# Surrogate-model predictions for materials that may not exist (not calculations)

Cmc21 BaZnF4(010) on F-43m YNiSb(110) / ML-r2SCAN+rVV10 with HSE06 band edges / valence band discontinuity ΔEv (positive if higher in BaZnF4): -6.06 eV
cubic GaSb(100)/cubic Mg3P2(110) heterojunction / ML-r2SCAN+rVV10 with HSE06 band edges / valence band discontinuity ΔEv (positive if higher in GaSb): 1.71 eV
P-3m1 CaI2(0001) on Cm InGa3N4(010) [wurtzite (11-20)] / ML-r2SCAN+rVV10 with HSE06 band edges / valence band discontinuity ΔEv (positive if higher in CaI2): -1.20 eV
cubic Dy2O3(110)/orthorhombic MgB7(011) heterojunction / ML-r2SCAN+rVV10 with HSE06 band edges (remark: 4f levels left out) / valence band discontinuity ΔEv (positive if higher in Dy2O3): -2.78 eV
Pnma MoO3(100) on R-3c SO3(10-11) / ML-r2SCAN+rVV10 with HSE06 band edges / valence band discontinuity ΔEv (positive if higher in MoO3): 0.06 eV
cubic CsF(100)/orthorhombic BaMgF4(010) heterojunction / ML-r2SCAN+rVV10 with HSE06 band edges / valence band discontinuity ΔEv (positive if higher in CsF): 1.77 eV
R-3m Sb2Te3(0001) on R-3m Ba3V2O8(0001) / ML-r2SCAN+rVV10 with HSE06 band edges / valence band discontinuity ΔEv (positive if higher in Sb2Te3): 1.12 eV
cubic BaTe(100)/SiO2(100) [P43212] heterojunction / ML-r2SCAN+rVV10 with HSE06 band edges / valence band discontinuity ΔEv (positive if higher in BaTe): 3.43 eV
P63mc GaN(11-20) on Fm-3m MgS(100) / ML-r2SCAN+rVV10 with HSE06 band edges / valence band discontinuity ΔEv (positive if higher in GaN): 0.12 eV
Fm-3m CaS(100) on R-3m KLaTe2(0001) / ML-r2SCAN+rVV10 with HSE06 band edges / valence band discontinuity ΔEv (positive if higher in CaS): -2.44 eV
tetragonal Pb2ZrTiO6(100) [perovskite (110)]/cubic CaF2(110) heterojunction / ML-r2SCAN+rVV10 with HSE06 band edges / valence band discontinuity ΔEv (positive if higher in Pb2ZrTiO6): 3.85 eV
trigonal HfS2(0001)/cubic YPtSb(110) heterojunction / ML-r2SCAN+rVV10 with HSE06 band edges / valence band discontinuity ΔEv (positive if higher in HfS2): -1.68 eV
P-3m1 SrMg2As2(0001) on P42/nmc ZrO2(100) / ML-r2SCAN+rVV10 with HSE06 band edges / valence band discontinuity ΔEv (positive if higher in SrMg2As2): 3.58 eV
Fm-3m CsF(100) on Pa-3 RuTe2(111) / ML-r2SCAN+rVV10 with HSE06 band edges / valence band discontinuity ΔEv (positive if higher in CsF): -1.52 eV
F-43m BP(110) on Fm-3m ZrO2(110) / ML-r2SCAN+rVV10 with HSE06 band edges / valence band discontinuity ΔEv (positive if higher in BP): 3.24 eV
cubic CdTe(100)/TiO2(110) [P42/mnm] heterojunction / ML-r2SCAN+rVV10 with HSE06 band edges / valence band discontinuity ΔEv (positive if higher in CdTe): 2.73 eV